Properties predicted by machine learning for known or invented materials (not simulated directly).

Task: estimate the ML-r2SCAN with HSE06's shift result for non-crystalline Si–Ti–Ta–O (21.9 at.% Si, 7.2 at.% Ti, 3.6 at.% Ta and 67.3 at.% O) (remark: a learned potential made the glass; this method failed a lab check).
Answer: estimated E_Tauc 4.8 eV

Q: What does ML-r2SCAN with HSE06's shift give for amorphous As23S45Se32 (remark: a learned potential made the glass; this method failed a lab check)?
A: The estimated E_Tauc is 1.8 eV.

Task: estimate the ML-r2SCAN with HSE06's shift result for amorphous Ba32Fe21Se47 (remark: a learned potential made the glass; this method failed a lab check).
Answer: estimated E_Tauc 2.4 eV

Q: What does ML-r2SCAN with HSE06's shift give for non-crystalline B–Si–Al–Ge–O (14.4 at.% B, 11.8 at.% Si, 6.6 at.% Al, 4.1 at.% Ge and 63.2 at.% O) (remark: a learned potential made the glass; this method failed a lab check)?
A: The estimated E_Tauc is 6.2 eV.

Task: estimate the ML-r2SCAN with HSE06's shift result for non-crystalline GaAgGeS (atomic ratio Ga:Ag:Ge:S = 35:19:13:33) (remark: a learned potential made the glass; this method failed a lab check).
Answer: estimated E_Tauc 0.8 eV

Q: What does ML-r2SCAN with HSE06's shift give for amorphous Sb66Y12Se22 (remark: a learned potential made the glass; this method failed a lab check)?
A: The estimated E_Tauc is 0.5 eV.

Task: estimate the ML-r2SCAN with HSE06's shift result for amorphous Sn56Ni23Ge21 oxide (remark: a learned potential made the glass; this method failed a lab check).
Answer: estimated E_Tauc 2.6 eV

Task: estimate the ML-r2SCAN with HSE06's shift result for non-crystalline Sr–Ca–Zr–O (25.5 at.% Sr, 10.9 at.% Ca, 9.1 at.% Zr and 54.5 at.% O) (remark: a learned potential made the glass; this method failed a lab check).
Answer: estimated E_Tauc 4.5 eV